Machine-learning estimates, not calculations

formula & method & remark & ideal work of separation (W$_{sep}$) [J/m^2] \\
\hline
cubic Cu$_{3}$VS$_{4}$(100) covered by orthorhombic Pd$_{7}$Se$_{4}$(100) & estimated r²SCAN+rVV10 & this method failed a lab check: work of separation & 1.23 \\
P-3m1 Co2AlSi2(01-11) on P42/nmc ZrO2(001) & estimated r²SCAN+rVV10 & this method failed a lab check: work of separation & 1.37 \\
L12 NbRh$_{3}$(110) covered by hexagonal TaB$_{2}$(10$\bar{1}$1) & estimated r²SCAN+rVV10 & - & 4.2 \\
monoclinic Ni$_{3}$Sn$_{4}$(20$\bar{1}$) covered by α-Al(100) & estimated r²SCAN+rVV10 & - & 2.24 \\